Calculated results with some random noise added

When Ca on the Hf site next to a vacancy on the O site in monoclinic HfO2 (space group P21/c) is calculated with approximate HSE06, the complex binding energy, Ca_Hf(-2) + v_O(+2) → Ca_Hf–v_O(0) is 2.06 eV.